A machine-learned model estimated all of the following values to approximate the stated functional; they are not calculations or measurements. Some random noise has been added.

With the ML-estimated HSE06 functional, the defect-defect binding energy for SiGe, ordered as zinc blende (the real alloy is random) containing In occupying one Ge site and Li on the Ge sublattice as nearest neighbours (remark: all defects neutral) works out to 1.6 eV.
Q: What is the ML-estimated HSE06 association energy (energy released on pairing, with all species neutral) for Re at a site normally held by Si and a substitutional Ba atom side by side in Si? A: 2.0 eV.
If ML-estimated HSE06 is used for germanium with vanadium at a site normally held by Ge sitting right next to an interstitial Cu atom (remark: all defects neutral), the resulting pair binding energy is 1.5 eV.
What does ML-estimated HSE06 give for the complex binding energy (sum of the two neutral formation energies minus that of the neutral pair) of interstitial Ta and the H interstitial side by side in SiGe? 1.65 eV.
ML-estimated HSE06 puts the neutral complex binding energy for a single Pd interstitial as a nearest neighbour of a substitutional Pd atom in silicon at 1.56 eV.
